# Properties predicted by machine learning for possibly hypothetical materials (not simulated directly)

Calculations on tetragonal Mg2Pd4InAs3 (P-4m2) with ML-DFT (r2SCAN) yield a Drude plasma frequency of 4.18 eV.
With ML-DFT (r2SCAN), we obtain for monoclinic Pt6Ag5 (C2/m) a Drude plasma frequency of 4.28 eV.
With ML-DFT (r2SCAN), we obtain for tetragonal Ca2Sc6B19Os3W2 (I4/m) a Drude plasma frequency of 2.21 eV.
Calculations on monoclinic FeZr4S8 (C2/m) with ML-DFT (r2SCAN) yield a Drude plasma frequency of 2.04 eV.
Calculations on tetragonal Ti5Rh4Pt (P4/mmm) with ML-DFT (r2SCAN) yield a Drude plasma frequency of 4.63 eV.
With ML-DFT (r2SCAN), we obtain for tetragonal La2Au4SbSi3 (P-4m2) a Drude plasma frequency of 3.89 eV.
With ML-DFT (r2SCAN), we obtain for monoclinic Mn3NiN4 (P2/m) a Drude plasma frequency of 3.19 eV.
With ML-DFT (r2SCAN), we obtain for Y2CrC2 (C2/m) a Drude plasma frequency of 1.79 eV.
Calculations on TaW2Ir (P42/mmc) with ML-DFT (r2SCAN) yield a Drude plasma frequency of 3.81 eV.
With ML-DFT (r2SCAN), we obtain for LaCu5Si (P21/m) a Drude plasma frequency of 3.84 eV.
With ML-DFT (r2SCAN), we obtain for tetragonal BaLaGa2 (P4/mmm) a Drude plasma frequency of 4.09 eV.
Calculations on rhombohedral Y4Hf4MnFeRu6 (R-3m) with ML-DFT (r2SCAN) yield a Drude plasma frequency of 3.21 eV.
Calculations on monoclinic In3SnS6 (P2_1/m) with ML-r2SCAN+rVV10, from the Fermi surface yield an average unscreened plasma frequency of 1.18 eV.
With ML-r2SCAN+rVV10, we obtain for orthorhombic BiAgTe (Pmn2_1) a Drude plasma frequency of 2.86 eV.
With ML-DFT (r2SCAN), we obtain for monoclinic Mg4Mn9Fe2Ni18O39 (Cm) a Drude plasma frequency of 0.90 eV.
With ML-r2SCAN+rVV10, we obtain for CrCa2Se6 (C2/m) a Drude plasma frequency of 2.42 eV.